NdRh4As12 (Im-3) | ML-r2SCAN meta-GGA | imaginary part of the interband dielectric function at 1.25 eV 9.3
Sr2Hf3Mg17Al4 (P4/mmm) | ML-r2SCAN meta-GGA | imaginary part of the interband dielectric function at 1.25 eV 40.8
CaNiAl9 (P63/mmc) | ML-r2SCAN meta-GGA | imaginary part of the interband dielectric function at 1.25 eV 54.4
HoTh2TaC4 (P2/m) | ML-r2SCAN meta-GGA | imaginary part of the interband dielectric function at 1.25 eV 18.7
YPt2V2 (C2/c) | ML-r2SCAN meta-GGA | imaginary part of the interband dielectric function at 1.25 eV 32.7
TaWCu4 (F-43m) | ML-r2SCAN meta-GGA | imaginary part of the interband dielectric function at 1.25 eV 36.9
Pd3MgSb2 (Cmcm) | ML-r2SCAN meta-GGA | imaginary part of the interband dielectric function at 1.25 eV 27.3
FeW6Se8 (R-3) | ML-r2SCAN meta-GGA | imaginary part of the interband dielectric function at 1.25 eV 6.7
MgAuPd (P-6m2) | ML-r2SCAN meta-GGA | imaginary part of the interband dielectric function at 1.25 eV 13.8
SrRhPdBi2 (P4/nmm) | ML-r2SCAN meta-GGA | imaginary part of the interband dielectric function at 1.25 eV 20.3
Ba2CuZn3 (Fmmm) | ML-r2SCAN meta-GGA | imaginary part of the interband dielectric function at 1.25 eV 25.8
SrMgZn2 (Pnma) | ML-r2SCAN meta-GGA | imaginary part of the interband dielectric function at 1.25 eV 26.6
Ba2Pt5Ge2 (P4/mmm) | ML-r2SCAN meta-GGA | imaginary part of the interband dielectric function at 1.25 eV 22.0
Ca2PdCu2 (C2/m) | ML-r2SCAN meta-GGA | imaginary part of the interband dielectric function at 1.25 eV 17.8
Sr13Ga6Co3Ge11 (P4mm) | ML-r2SCAN meta-GGA | imaginary part of the interband dielectric function at 1.25 eV 16.6
Y2MoFe3 (R-3m) | ML-r2SCAN meta-GGA | imaginary part of the interband dielectric function at 1.25 eV 35.0